Cu3Al(100) on orthorhombic SrZrO3(001); ML-r²SCAN+rVV10 with HSE06 band edges (remark: this method failed a lab check); electron barrier height 1.24 eV